Rough figures, taken from calculations and perturbed at random

m-ZrO2, substitutional C impurity at the O site complexed with a substitutional Sc impurity at the Zr site by approximate HSE06 -> binding energy (neutral defects, positive if bound) 3.11 eV